{"compound": "NaGe2Ru3Pb5O6F22", "space_group": "P-1", "method": "ML-r2SCAN+rVV10", "remark": "without LO-TO splitting", "highest zone-center phonon frequency [cm-1]": 870}
{"compound": "GeRuSiO6", "space_group": "P42nm", "method": "ML-HSEsol", "remark": "without LO-TO splitting", "highest zone-center phonon frequency [cm-1]": 870}
{"compound": "RaHf2AlPO9", "space_group": "P4/nmm", "method": "ML-r²SCAN", "remark": "without LO-TO splitting", "highest zone-center phonon frequency [cm-1]": 997}
{"compound": "Ag2La2ZrS6", "space_group": "P-31m", "method": "ML-r²SCAN", "remark": "without LO-TO splitting", "highest zone-center phonon frequency [cm-1]": 308}
{"compound": "ZnSeTeO6", "space_group": "P21212", "method": "ML-r2SCAN+D4", "remark": "without LO-TO splitting", "highest zone-center phonon frequency [cm-1]": 922}
{"compound": "Sr2FePtO6", "space_group": "P21/c", "method": "ML-r2SCAN+U", "remark": "without LO-TO splitting", "highest zone-center phonon frequency [cm-1]": 696}
{"compound": "KNaMnSi4O10", "space_group": "P1", "method": "ML-r2SCAN+U", "remark": "without LO-TO splitting", "highest zone-center phonon frequency [cm-1]": 1144}
{"compound": "C18H10O4", "space_group": "P-1", "method": "ML-r²SCAN", "remark": "without LO-TO splitting", "highest zone-center phonon frequency [cm-1]": 3202}
{"compound": "Li3In(BO3)2", "space_group": "P21/c", "method": "ML-r²SCAN", "remark": "without LO-TO splitting", "highest zone-center phonon frequency [cm-1]": 1358}
{"compound": "Ba5Ta2O10", "space_group": "C2", "method": "ML-r2SCANh", "remark": "without LO-TO splitting", "highest zone-center phonon frequency [cm-1]": 803}
{"compound": "Li2Ta2Tl4Ge2S11", "space_group": "Pmc21", "method": "ML-r2SCAN+rVV10", "remark": "without LO-TO splitting", "highest zone-center phonon frequency [cm-1]": 490}
{"compound": "SrFe4V2O12", "space_group": "R-3", "method": "ML-r2SCAN+U", "remark": "without LO-TO splitting", "highest zone-center phonon frequency [cm-1]": 877}